ML-DFT-r2SCAN predicts that La8Al2Si in C2/m has a predicted electronic band gap of 0.0 eV.
ML-DFT-r2SCAN predicts that Cu and Zr on each other's sites in Zr3Cu4 in I4/mmm (charge: 0) has a formation energy of a close antisite pair of 2.0 eV.
ML-r²SCAN+rVV10 gives Fdd2 Ag2O3(010) on I4/mmm Ca4Sb2O(001) (remark: this method failed a lab check) a work of separation of 3.8 J m-2.
ML-DFT-r2SCAN gives a (111)-oriented Y2Co2In surface in P4/mbm a surface energy per unit area of 1.3 J m-2.
ML-r²SCAN+rVV10 gives the (001) surface of CuMoTeO6 in P21212 (from the bulk band edges) an ionization potential of 7.5 eV.
ML-r²SCAN+rVV10 gives Ba2SnS4 in Pna21 an E_form of -1.7 eV/atom.
ML-r²SCAN+rVV10 with HSE06 band edges predicts that Cu(111) on SnO(001) (litharge structure) has a Schottky barrier Φ_n of -0.3 eV.
ML-r²SCAN+rVV10 with HSE06 band edges predicts that NaCl(100) grown on Si(110) has a valence band discontinuity ΔE_v (positive if higher in NaCl) of -3.4 eV.
ML-DFT-r2SCAN predicts that a (11-1)-oriented BaAgMgF6 surface in C2/m has a surface energy per unit area of 0.4 J m-2.
ML-DFT-r2SCAN gives Ti4MnRh4 in I4/mmm a plasma frequency of 3.3 eV.
ML-r²SCAN+U gives Sr3V2NiAs4O19 in C2/m a bulk modulus K of 79 GPa.
ML-r²SCAN+rVV10 gives a single As ↔ Se site swap in Sr3Se2As4 in C2/c (charge: 0) a formation energy of a close antisite pair of 1.3 eV.
ML-DFT-r2SCAN predicts that Zr3CaO in Cmcm has a shear modulus G of 49 GPa.
ML-DFT-HSE06 predicts that RbLiZrS3 in P21/m has a high-frequency dielectric constant of 4.8.
an ML model of a learned potential predicts that amorphous Si19Ge12S69 has a density of 1.8 g/cc.
ML-r²SCAN+rVV10 with HSE06 band edges gives Y(0001)/La2O3(0001) a Schottky barrier Φ_n of 0.8 eV.
ML-r²SCAN+rVV10 gives hexagonal C(0001) on top of GaAs(100) (remark: this method failed a lab check) a work of separation of 0.3 J m-2.
ML-r²SCAN+rVV10 with HSE06 band edges gives hexagonal Co(10-11) on a Sr3SiO(100) substrate (remark: this method failed a lab check) a Schottky barrier Φ_n of 0.7 eV.
ML-DFT-r2SCAN predicts that NaBH4 in P6_3mc has an electron effective mass of 0.8 m0.
ML-r²SCAN+rVV10 with HSE06 band edges gives SrSn2As2(0001) on a CuNbO3(110) substrate (remark: this method failed a lab check) a Schottky barrier Φ_n of 0.1 eV.
ML-DFT-r2SCAN predicts that Nb20In3GaAs8 in C2/m has a shear modulus G of 79 GPa.
ML-r²SCAN+rVV10 gives a (111)-oriented HoTe surface in Fm-3m an E_vac − E_F of 4.3 eV.
ML-DFT-r2SCAN predicts that (SiO2)0.656(SrO)0.318(La2O3)0.026 glass (remark: a learned potential made the glass) has a formation energy per atom (ΔE_f) of -3.1 eV/atom.
ML-DFT-r2SCAN gives PbSiO(PO4) in P-1 a hole eff. mass of 2.8 m0.
ML-DFT-r2SCAN gives v(N)× in Ta63MoN64 in I4/mmm (nitrogen-rich environment) an E_form of 0.1 eV.
ML-DFT-r2SCAN gives a (110)-oriented OsRh15As8 surface in P-42m an E_vac − E_F of 4.7 eV.
ML-HSE06+SOC gives the junction between In0.25Ga0.75As0.3125Sb0.6875 and In0.25Al0.75As0.8125Sb0.1875, pseudomorphic on AlAs0.25Sb0.75(001) (remark: this method failed a lab check) a valence band discontinuity ΔE_v (positive if higher in In0.25Ga0.75As0.3125Sb0.6875) of 0.6 eV.
ML-DFT-r2SCAN predicts that CaCo3B2 in P6/mmm has a predicted electronic band gap of 0.0 eV.
ML-DFT-r2SCAN gives the (111) surface of Ba2MgWO6 in Fm-3m a surface energy per unit area of 1.2 J m-2.
ML-DFT-r2SCAN gives the a-SiO2/a-HfO2 interface with Ba–Sc oxide interlayer (cation ratio 50:50) (remark: a learned potential made the glass; this method failed a lab check; the HfO2 is largely crystalline) a ΔV_T of -0.87 V.
ML-r²SCAN+rVV10 predicts that Si0.9Ca0.1O0.257N1.095 glass (remark: a learned potential made the glass) has a formation energy per atom (E_form) of -1.4 eV/atom.
ML-r²SCAN+rVV10 with HSE06 band edges gives Co(0001)/anatase-type TiO2(001) a Schottky barrier Φ_n of 0.3 eV.